Neural-network predictions for real and hypothetical materials

Ca2YGaTe5 (P63/mcm), neutral Ga vacancy, Ga-rich | ML-r2SCAN+rVV10 | ΔEf 2.25 eV
copper gallium oxide (CuGa3O6) (#14), V_Cu^{0} center, Cu-rich | ML-r2SCAN+U | ΔEf 5.26 eV
lanthanum copper titanium oxide (La2CuTiO6) (#14), V_Cu^{0} center, Cu-rich | ML-r2SCAN+U | ΔEf 2.21 eV
actinium lanthanum tantalum oxide (Ac3La2Ta5O20) (#10), V_O^{0} center, O-rich | ML-r2SCAN meta-GGA | ΔEf 6.00 eV
AgScS2 (I41/amd), neutral S vacancy, S-rich | ML-r2SCAN meta-GGA | ΔEf 2.40 eV
antiperovskite Fe3PtN, V_Fe^{0} center, Fe-rich | ML-r2SCAN meta-GGA | ΔEf 0.74 eV
Li20H12NaN2O4 (#15), V_H^{0} center, H-rich | ML-r2SCAN+rVV10 | ΔEf 0.83 eV
BaScIn5Hf(BO3)8 (#146), V_O^{0} center, O-rich | ML-r2SCAN meta-GGA | ΔEf 5.58 eV